* tetragonal La2ZrPd9 in P4/mmm: ML-r²SCAN, quasi-harmonic to first order mean linear thermal expansion coefficient at 300 K from r2SCAN 12 ×10⁻⁶ K⁻¹
* tetragonal MnBe3 in I4/mmm: ML-r²SCAN, quasi-harmonic to first order mean linear thermal expansion coefficient at 300 K from r2SCAN 11 ×10⁻⁶ K⁻¹
* monoclinic Ca2Sc8Ni7P10 in C2: ML-r²SCAN+rVV10 orientation-averaged linear expansion coefficient α(300 K) 11 ×10⁻⁶ K⁻¹
* tetragonal YSbO4 in I4_1md: ML-r²SCAN, quasi-harmonic to first order mean linear thermal expansion coefficient at 300 K from r2SCAN 3 ×10⁻⁶ K⁻¹